{"compound": "Na(110) bonded to Ca-terminated CaTiO3(010)", "method": "ML-r2SCAN+rVV10 with HSE06 band edges", "Schottky barrier Φn [eV]": 0.47}
{"compound": "Cd5SeSO3", "space_group": "#22", "system": "point defect S_i", "method": "ML-r2SCAN+rVV10 with HSE06 band edges", "remark": "further charges may be stable", "charge-state transition level (+/0) referenced to the VBM [eV]": 0.64}
{"compound": "CsUCl5", "space_group": "#15", "method": "ML-r2SCAN+U+rVV10", "remark": "without LO-TO splitting", "highest-frequency Γ mode without LO–TO splitting [cm^-1]": 313}
{"compound": "ordered GeSe0.5S1.5", "space_group": "#8", "method": "ML-r2SCAN+rVV10", "elastic shear modulus [GPa]": 8.0}
{"compound": "HfTaPd6", "space_group": "#194", "method": "ML-r2SCAN", "ħω_p [eV]": 3.18}
{"compound": "Li8I2Br3Cl3", "space_group": "#8", "method": "ML-r2SCAN", "elastic shear modulus [GPa]": 6.9}
{"compound": "ScBe2Al3BS10", "space_group": "#81", "method": "ML-r2SCAN", "bulk modulus K [GPa]": 54}
{"compound": "Os2Ru", "space_group": "I4/mmm", "method": "ML-r2SCAN", "estimated E_gap [eV]": 0.00}
{"compound": "MgO2H2(0001) grown on cubic CdS(111)A", "method": "ML-r2SCAN+rVV10 with HSE06 band edges", "band offset VBM(MgO2H2) − VBM(CdS) [eV]": -1.69}
{"compound": "NaErP4O12", "space_group": "#14", "method": "ML-r2SCAN", "formation energy from the elements [eV per atom]": -2.68}
{"compound": "RbTlAg2I4", "space_group": "#124", "method": "ML-r2SCAN+rVV10", "estimated E_gap [eV]": 2.33}
{"compound": "Mg2BO3", "space_group": "P-3m1", "method": "ML-r2SCAN+U", "remark": "without LO-TO splitting", "highest-frequency Γ mode without LO–TO splitting [cm^-1]": 1167}